Machine-learning estimates for real and hypothetical materials

- CaSnGe [Cmcm]: ML-r2SCAN+rVV10 V/N 25 Å³ per atom
- WMo4TcC6 [P-62m]: ML-r²SCAN V/N 10 Å³ per atom
- Ba2Mn3Al9 [Cmcm]: ML-r²SCAN V/N 20 Å³ per atom
- Ge6AsTe3Se2 [Cmcm]: ML-r2SCAN+rVV10 V/N 24 Å³ per atom
- MgZr4FeGe3B2 [P21/m]: ML-r²SCAN V/N 16 Å³ per atom
- Ca2ThZn9 [P4mm]: ML-r²SCAN V/N 19 Å³ per atom
- CoO(NO2)F [P4/nmm]: ML-r2SCAN+U+rVV10 V/N 11 Å³ per atom
- CaLaCu2Ge8Pd2 [Cmmm]: ML-r²SCAN V/N 19 Å³ per atom
- V3Ir3O11 [Pn-3]: ML-r²SCAN V/N 10.2 Å³ per atom
- Lu3GaC24 [P-6m2]: ML-r2SCAN+rVV10 V/N 10 Å³ per atom
- Hf2Cr3Ni [P63/mmc]: ML-r²SCAN V/N 15 Å³ per atom
- Mn2Al6Ga [Fmmm]: ML-r²SCAN V/N 15 Å³ per atom